Estimates for ideal, clean interfaces

compound	theory	W_sep [J m⁻²]
NdOBr(001) (P4/nmm)/CaSnO3(010) (Pnma) interface	surrogate r²SCAN+rVV10	0.46